Predictions of a model fitted to DFT for real and hypothetical materials:

formula, space group, case, method, remark, result
BaLa2Zn6, P6/mmm, -, ML-r2SCAN meta-GGA, -, states at Fermi level 0.9 per eV per atom
Gd4Zr3O12, P-1, -, ML-r2SCAN meta-GGA, -, hydrostatic bulk modulus 165 GPa
Sr3MgZn2Ga4Ir2, Cmc21, -, ML-r2SCAN meta-GGA, -, daylight through a 10 nm film 31 %
CuSc2F8, P4mm, -, ML-r2SCAN meta-GGA, -, mean sound speed 3.5 km/s
TiMnAl, Imma, -, ML-r2SCAN meta-GGA, -, size of the spin polarisation at Fermi level 20 %
Rb2BaMo2O8, R-3m, -, ML-r2SCAN meta-GGA, -, gap slope with pressure -1 meV/GPa
NaLuW2O8, C2/c, -, ML-r2SCAN shifted to the HSE06 gap, -, direct absorption at 589 nm 0 per μm
Y6Ti3TeSe2, C2/m, -, ML-r2SCAN+rVV10, -, cohesive energy with spin-orbit coupling 4.9 eV/atom
Ba2Mg4Ga9Au15, I4/mmm, -, ML-r2SCAN meta-GGA, -, elastic constant (C66) 25 GPa
Ti3TeSe5, P3m1, -, ML-r2SCAN+rVV10, -, density 5.3 g/cm³
Mn7S, C2/m, -, ML-r2SCAN meta-GGA, -, largest atomic moment 4 μB
Be5PoTe4, R3m, -, ML-r2SCAN meta-GGA, -, electron Frohlich coupling 0.20
Gd7Cu16InO32, P2, -, ML-HSE06 hybrid DFT, -, largest atomic moment 7 μB
MnCo3Si20, C2/c, -, ML-r2SCAN meta-GGA, -, Poisson ratio 0.23
YRhZnAl, F-43m, -, ML-r2SCAN meta-GGA, -, mean interband ε2 from 800 to 2500 nm 27
CaCu2S2, P-3m1, chlorine incorporated on the sulfur sublattice, ML-HSE06 hybrid DFT, further charges may be stable, transition level below conduction band (+1/0) 0.1 eV